These calculated values have been blurred a little, so none is exact

- alpha-quartz SiO2 (P3221), C on O's site next to a vacancy of O: approximate HSE06 hybrid DFT (remark: C_O–v_O(+1) has rearranged away from the named sites; C_O–v_O(0) has rearranged away from the named sites) transition level below conduction band (+1/0) 4.51 eV
- wurtzite AlN (P63mc), Hf on Al's site next to Hf on Al's site: approximate HSE06 hybrid DFT transition level below conduction band (0/-1) 0.16 eV
- 4H-SiC (P63mc), Ge on Si's site next to vanadium (V, which isn't a vacancy) on Si's site: approximate HSE06 hybrid DFT transition level below conduction band (+1/0) 1.91 eV
- alpha-Al2O3 (R-3c), Ge on Al's site next to a vacancy of Al: approximate HSE06 hybrid DFT (remark: Ge_Al–v_Al can rearrange into a lower defect) transition level below conduction band (+1/0) 7.12 eV